Estimated by a model fitted to DFT

Diffusion of carbon-site chlorine via carbon vacancies in SiC (P6₃mc) (4H, charge state +2) was studied in ML-estimated HSE, where its migration barrier equals 4.34 eV.